Values estimated by a neural network for real and hypothetical materials.

Compound; Space group; System; Theory; Remark; Result
amorphous Zr60La28Hf9Si3 oxide; -; -; ML-r2SCAN+rVV10; a learned potential made the glass; Young modulus 116 GPa
LaPt5 on c-BN(110); -; -; ML-DFT (r2SCAN); -; interface energy per unit area 3.48 J m-2
Ca6Ta2Fe6SiGe3O28; P3; -; ML-r2SCAN+U; -; m_h 12.8 mₑ
Ni(Rh) alloy at 650 K; -; -; ML-DFT (r2SCAN); -; GB segregation free energy -0.25 eV
amorphous Fe56Ti29Bi15 oxide; -; -; ML-r2SCAN+rVV10; a learned potential made the glass; ρ 5.59 g/cm3
Fe75Nb15P10 glass; -; -; ML-DFT (r2SCAN); "a learned potential made the glass; the modulus is about 15% above a fully relaxed glass's"; Young modulus 144 GPa
Si13H18N4O3S; P-1; -; ML-r2SCAN+rVV10; -; predicted band gap 3.35 eV
SrCaLa2Al; P4/mmm, no. 123; -; ML-DFT (r2SCAN); -; modulus of rigidity (G) 17.8 GPa
Y2ZrN3; C2/m, no. 12; -; ML-DFT (r2SCAN); -; modulus of rigidity (G) 146 GPa
AgCoO3; P-1; -; ML-r2SCAN+U; -; α_V/3 at room temperature 7.3 ppm/K
Ti2WN2; P4/mbm, no. 127; (111) slab; ML-DFT (r2SCAN); -; surface energy γ 2.24 J m-2
CdScInS4; Imma; -; ML-DFT (r2SCAN); -; static dielectric constant ε_0 14.1
Zn3Mn5O8; P-4, no. 81; -; ML-r2SCAN+U; -; predicted band gap 0.85 eV
La3Nb on amorphous ZrO2; -; -; ML-DFT (r2SCAN); "a learned potential made the glass; this method failed a lab check"; effective gate work function φ_m,eff 3.58 eV
monolayer SnSe on TaC(100); -; -; ML-r2SCAN+rVV10; -; unrelaxed work of separation W_sep 0.85 J m-2
Sr/diamond (110) interface; -; -; ML-DFT (r2SCAN); -; interface energy per unit area 3.78 J m-2
Sr2O(SO4); C2/m, no. 12; (001) slab; ML-DFT (r2SCAN); -; IP 5.72 eV
Dy2Se3; Fddd; neutral Se vacancy, Se-rich; ML-r2SCAN+rVV10; -; formation energy E_f 4.57 eV
C6H8N2O6; P-1; -; ML-DFT (r2SCAN); -; CBM effective mass 5.0 mₑ
RhPd3Si8; R-3m, no. 166; -; ML-DFT (r2SCAN); -; predicted band gap 0.00 eV
amorphous Zr69Hf15Sr16 oxynitride with 16% N; -; -; ML-r2SCAN with HSE06's shift; "a learned potential made the glass; this method failed a lab check"; predicted band gap energy by the Tauc method 3.85 eV
Sn2HfW; Fm-3m, no. 225; (110) slab; ML-DFT-PBEsol; -; surface energy γ 0.94 J m-2
Ta6NbBi; Pmm2, no. 25; (010) slab; ML-BEEF-vdW, on RPBE's structures; -; adsorption energy ΔE_S calculated with the BEEF-vdW functional -3.34 eV
Sr4AsSbO; I4mm, no. 107; -; ML-DFT (r2SCAN); -; static dielectric constant ε_0 19.8